Calculated results with some random noise added

formula; case; theory; remark; binding energy, neutral complex from neutral partners [eV]
m-HfO2; La_Hf-Mg_Hf complex; approximate HSE06; the host may rearrange around La_Hf–Mg_Hf(0); 1.36